# Estimates from a network trained on simulations for real and hypothetical materials

Q: What does ML-r²SCAN give for amorphous Fe52Co39Zr9 (remark: a learned potential made the glass)?
A: The dens. is 8.0 g/cm³.

Task: estimate the ML-r2SCAN+rVV10 result for a-Pb₀.₅₂Bi₀.₄₈O₁.₂₄ (remark: a learned potential made the glass).
Answer: dens. 8.2 g/cm³

Q: What does ML-r2SCAN+rVV10 give for a-Al₀.₆₇Mg₀.₂₁Ti₀.₁₂O₁.₄₅₅ (remark: a learned potential made the glass)?
A: The dens. is 3.2 g/cm³.

Q: What does ML-r2SCAN+rVV10 give for amorphous Al46B40Si14 oxide (remark: a learned potential made the glass)?
A: The dens. is 2.5 g/cm³.

Q: What does ML-r2SCAN+rVV10 give for a-Si₀.₈₃B₀.₁₇OxNy (N/(N+O) = 0.9) (remark: a learned potential made the glass)?
A: The dens. is 2.9 g/cm³.

Task: estimate the ML-r²SCAN result for amorphous B₂₄Co₁₀Fe₆₆ alloy (remark: a learned potential made the glass).
Answer: dens. 7.4 g/cm³

Task: estimate the ML-r2SCAN+rVV10 result for melt-quenched amorphous AlBOx (Al:B = 62:38) (remark: a learned potential made the glass).
Answer: dens. 2.7 g/cm³

Task: estimate the ML-r2SCAN+rVV10 result for a-Ge₄S₅₄Te₄₂ (remark: a learned potential made the glass).
Answer: dens. 4.0 g/cm³

Q: What does ML-r²SCAN give for amorphous Co₁₉Fe₇₁Nb₆P₄ alloy (remark: a learned potential made the glass)?
A: The dens. is 7.9 g/cm³.

Q: What does ML-r2SCAN+rVV10 give for a-Hf₀.₉₄Ti₀.₀₆O₂ (remark: a learned potential made the glass)?
A: The dens. is 9.2 g/cm³.

Q: What does ML-r²SCAN give for amorphous W₈₅Zr₁₅ alloy (remark: a learned potential made the glass)?
A: The dens. is 16.0 g/cm³.

Q: What does ML-r2SCAN+rVV10 give for a-La₀.₅Ti₀.₃₉Ge₀.₁₁O₁.₇₅ (remark: a learned potential made the glass)?
A: The dens. is 5.3 g/cm³.

Q: What does ML-r2SCAN+rVV10 give for a-In₁₆Se₅₈Te₂₆ (remark: a learned potential made the glass)?
A: The dens. is 5.2 g/cm³.

Task: estimate the ML-r2SCAN+rVV10 result for a-Nb₀.₃₃W₀.₂₈Ti₀.₂₃Ta₀.₁₆O₂.₅₂₅ (remark: a learned potential made the glass).
Answer: dens. 5.0 g/cm³

Q: What does ML-r²SCAN give for amorphous Fe54P18Co22B6 (remark: a learned potential made the glass)?
A: The dens. is 7.3 g/cm³.

Task: estimate the ML-r2SCAN+rVV10 result for a-Ba₀.₇₂P₀.₂₈O₁.₄₂ (remark: a learned potential made the glass).
Answer: dens. 5.0 g/cm³

Q: What does ML-r2SCAN+rVV10 give for amorphous Ge52Ga20Te28 (remark: a learned potential made the glass)?
A: The dens. is 5.4 g/cm³.

Task: estimate the ML-r2SCAN+rVV10 result for amorphous N97Al3 oxynitride with 85% N (remark: a learned potential made the glass).
Answer: dens. 3.2 g/cm³

Q: What does ML-r2SCAN+rVV10 give for a-Si₀.₉₇Zr₀.₀₃OxNy (N/(N+O) = 0.4) (remark: a learned potential made the glass)?
A: The dens. is 2.7 g/cm³.

Q: What does ML-r2SCAN+rVV10 give for a-Hf₀.₃₄Si₀.₃₃Zr₀.₃₃O₂ (remark: a learned potential made the glass)?
A: The dens. is 5.7 g/cm³.

Task: estimate the ML-r2SCAN+rVV10 result for amorphous Hf88Lu7Sr5 oxynitride with 50% N (remark: a learned potential made the glass).
Answer: dens. 9.7 g/cm³

Task: estimate the ML-r²SCAN result for amorphous Ti71B24Nb5 (remark: a learned potential made the glass).
Answer: dens. 4.8 g/cm³

Task: estimate the ML-r2SCAN+rVV10 result for a-In₀.₅₃Sn₀.₂₉Zn₀.₁₈O₁.₅₅₅ (remark: a learned potential made the glass).
Answer: dens. 6.6 g/cm³

Task: estimate the ML-r2SCAN+rVV10 result for amorphous Zr31Se47Nb22 (remark: a learned potential made the glass).
Answer: dens. 6.2 g/cm³